{"compound": "CaSnO3", "space_group": "Imma", "method": "ML-DFT-HSE06", "ε∞": 3.69}
{"compound": "amorphous As44Ge16Si17S23", "method": "ML-r2SCAN+D3", "remark": "a learned potential made the glass", "energy of formation per atom [eV atom⁻¹]": -0.10}